Estimated by a model fitted to DFT

Compound, Space group, System, Method, Result
zinc-blende gallium arsenide, -, Li_i-O_As associate, estimated HSE06, binding energy (positive if they attract) (Fermi level at the valence band's top) -0.14 eV
monoclinic HfO2, P21/c, Ba on Hf's site next to Re on Hf's site, estimated HSE06, binding energy (positive if they attract) (Ba_Hf(-2) + Re_Hf(-1) → Ba_Hf–Re_Hf(-3)) -0.14 eV